Surrogate-model predictions

We ran surrogate r²SCAN+rVV10 on a film of Sc3InN(100) [Pm-3m] on yttrium diboride (10-11) [P6/mmm] and found that its work per unit area to separate the interface into two free surfaces is 2.45 J m-2.
We ran surrogate r²SCAN+rVV10 on a film of Pt3Si(110) [C2/m] on Ni5Ge3(100) [C2] and found that its work per unit area to separate the interface into two free surfaces is 3.34 J m-2.
When a film of Ca4As2O(101) [I4/mmm] on zinc fluoride (110) [P4_2/mnm] is calculated with surrogate r²SCAN+rVV10, the work per unit area to separate the interface into two free surfaces is 1.3 J m-2.
When a film of HoRh(100) [Pm-3m] on palladium(111) [Fm-3m] is calculated with surrogate r²SCAN+rVV10, the work per unit area to separate the interface into two free surfaces is 4.33 J m-2.
When a film of tungsten disilicide (101) [I4/mmm] on sodium iodide (110) [Fm-3m] is calculated with surrogate r²SCAN+rVV10 (remark: this method failed a lab check: work of separation), the work per unit area to separate the interface into two free surfaces is 0.4 J m-2.
When a film of Ir4Si5(001) [P2_1/m] on calcium sulfate (001) [Cmcm] is calculated with surrogate r²SCAN+rVV10 (remark: this method failed a lab check: work of separation), the work per unit area to separate the interface into two free surfaces is 0.64 J m-2.
We ran surrogate r²SCAN+rVV10 on a film of alumina(0001) [R-3c] on zinc oxide (10-10) [P6_3mc] and found that its work per unit area to separate the interface into two free surfaces is 1.71 J m-2.
When a film of BaNbO3(100) [Pm-3m] on tungsten diphosphide (010) [Cmc2_1] is calculated with surrogate r²SCAN+rVV10, the work per unit area to separate the interface into two free surfaces is 1.62 J m-2.